A fitted model's guesses for materials that may not exist (not simulated directly)

When paired Ga-on-Ni and Ni-on-Ga antisites in Ga2IrNi (P4/mmm) (charge: 0) is calculated with ML-r²SCAN, the site-exchange energy for two neighboring atoms is 1.08 eV. When Ce and Pb on each other's sites in PbCe8Cu2O20 (I41/a) (charge: 0) is calculated with ML-r²SCAN, the site-exchange energy for two neighboring atoms is 0.00 eV.